{"compound": "PdGaSe", "space_group": "#198", "method": "ML-r²SCAN", "optical reflectivity R at 550 nm [%]": 45.5}
{"compound": "Ti9F7BrCuN3O2", "space_group": "#2", "method": "ML-r2SCAN+rVV10", "magnetic moment per atom [μ_B/atom]": 0.001}